Machine-learning estimates, not calculations

body-centered cubic Mo (110) on top of tetragonal K₂PdCl₄ (100) | ML-predicted r²SCAN+rVV10 (remark: this method failed a lab check: work of separation) | work per unit area to separate the interface into two free surfaces: 0.98 J m-2